Estimated by a model fitted to DFT

cubic SrS(100) on rhombohedral RbSmS₂(0001) by ML-estimated r2SCAN+rVV10 → work of separation 0.17 J m⁻²
monoclinic Ni₃Sn₄(001) on pyrite-type PdAs₂(100) by ML-estimated r2SCAN+rVV10 → work of separation 1.64 J m⁻²
Fm-3m LuS(100) on Pm-3n Nb3Au(100) by ML-estimated r2SCAN+rVV10 → work of separation 2.54 J m⁻²
Ag(111) deposited on NiSi(210) by ML-estimated r2SCAN+rVV10 (remark: this method has passed no lab check, and failed one on pairs that react) → work of separation 2.2 J m⁻²